formula & symmetry & case & functional & remark & result \\
\hline
amorphous Ta0.6Al0.4O2.1 on monolayer MoS2 & - & - & ML-r²SCAN with hybrid band edges & a learned potential made the glass; this method failed a lab check & CBO (Ta$_{0.6}$Al$_{0.4}$O$_{2.1}$ relative to MoS$_2$) 1.51 eV \\
yttrium indium oxide Y$_3$InO & Pm$\bar{3}$m & (110) surface & ML-DFT-r2SCAN & - & surface energy σ 1.21 J m⁻² \\